According to ML-r2SCAN+rVV10, 1L-SnSe2 supported on Sn(100) has an unrelaxed work of separation W_sep of 0.70 J/m².
According to ML-r2SCAN+rVV10, 1L-GaTe supported on NbS2 has an unrelaxed work of separation W_sep of 0.29 J/m².
According to ML-r2SCAN+rVV10, 1L-antimonene supported on Os(10-10) has an unrelaxed work of separation W_sep of 3.14 J/m².
At the ML-r2SCAN+rVV10 level, 1L-h-BN supported on NbS2 shows an unrelaxed work of separation W_sep of 0.29 J/m².